# Predictions of a model fitted to DFT for known or invented materials

## Ba2LaBiO6 (space group P-4m2)
ML-DFT-r2SCAN results
mean linear CTE at 300 K: 8 ×10⁻⁶ K⁻¹

## Ga1 Nb1 O4 (space group C2/m)
ML-DFT-r2SCAN results
mean linear CTE at 300 K: 4 ×10⁻⁶ K⁻¹

## Cu2 O8 Si3 (space group P4332)
ML-r2SCAN, quasi-harmonic to first order results
average linear CTE at 300 K (r2SCAN): 5 ×10⁻⁶ K⁻¹

## Al6 Ca1 Y2 (space group I41/amd)
ML-r2SCAN, quasi-harmonic to first order results
average linear CTE at 300 K (r2SCAN): 13 ×10⁻⁶ K⁻¹

## MgPd2Tl (space group P63/mmc)
ML-r2SCAN, quasi-harmonic to first order results
average linear CTE at 300 K (r2SCAN): 18 ×10⁻⁶ K⁻¹

## Cr2 O5 (space group Pmmn)
ML-r2SCAN+rVV10 results
mean linear CTE at 300 K: 14 ×10⁻⁶ K⁻¹

## La3Y6TiPd3 (space group Pmm2)
ML-DFT-r2SCAN results
mean linear CTE at 300 K: 10 ×10⁻⁶ K⁻¹

## EuY3F12 (space group P21/c)
ML-DFT-r2SCAN results
mean linear CTE at 300 K: 12 ×10⁻⁶ K⁻¹

## Y2Mg2Zn2Se5S (space group Pmn21)
ML-r2SCAN+rVV10 results
mean linear CTE at 300 K: 12 ×10⁻⁶ K⁻¹

## Ca1 O3 Zr1 (space group Pnma)
ML-DFT-r2SCAN results
mean linear CTE at 300 K: 8 ×10⁻⁶ K⁻¹

## Mn3InC (space group Pm-3m)
ML-DFT-r2SCAN results
mean linear CTE at 300 K: 11 ×10⁻⁶ K⁻¹

## Au2 Mg1 Pd2 (space group Amm2)
ML-r2SCAN, quasi-harmonic to first order results
average linear CTE at 300 K (r2SCAN): 15 ×10⁻⁶ K⁻¹

## La1 Nb1 O4 (space group C2/c)
ML-r2SCAN, quasi-harmonic to first order results
average linear CTE at 300 K (r2SCAN): 12 ×10⁻⁶ K⁻¹

## Au2 Ba2 Ir1 Sb2 Sr2 (space group R3)
ML-DFT-r2SCAN results
mean linear CTE at 300 K: 15 ×10⁻⁶ K⁻¹

## Li3 N1 (space group Pnma)
ML-r2SCAN, quasi-harmonic to first order results
average linear CTE at 300 K (r2SCAN): 28 ×10⁻⁶ K⁻¹

## Fe3 Pd3 Sn2 (space group P-6m2)
ML-r2SCAN, quasi-harmonic to first order results
average linear CTE at 300 K (r2SCAN): 17 ×10⁻⁶ K⁻¹

## F1 Ge4 K5 O16 Pr4 (space group I-4)
ML-r2SCAN, quasi-harmonic to first order results
average linear CTE at 300 K (r2SCAN): 11 ×10⁻⁶ K⁻¹

## CaCo2C2 (space group Fddd)
ML-r2SCAN, quasi-harmonic to first order results
average linear CTE at 300 K (r2SCAN): 7 ×10⁻⁶ K⁻¹

## In6 Mo1 O12 (space group R-3)
ML-r2SCAN, quasi-harmonic to first order results
average linear CTE at 300 K (r2SCAN): 10 ×10⁻⁶ K⁻¹

## Ca3 Mo1 Sc1 Si1 (space group C2)
ML-r2SCAN, quasi-harmonic to first order results
average linear CTE at 300 K (r2SCAN): 13 ×10⁻⁶ K⁻¹

## Al1 Ge1 Te3 (space group P-31m)
ML-r2SCAN+rVV10, quasi-harmonic to first order results
average linear CTE at 300 K (r2SCAN): 11 ×10⁻⁶ K⁻¹

## Ge2 Li4 N6 Sr3 (space group C2/m)
ML-r2SCAN, quasi-harmonic to first order results
average linear CTE at 300 K (r2SCAN): 14 ×10⁻⁶ K⁻¹

## VBO4 (space group P3121)
ML-r2SCAN, quasi-harmonic to first order results
average linear CTE at 300 K (r2SCAN): 14 ×10⁻⁶ K⁻¹

## Cu3 P4 Rh9 S4 Se12 (space group I-42m)
ML-DFT-r2SCAN results
mean linear CTE at 300 K: 8 ×10⁻⁶ K⁻¹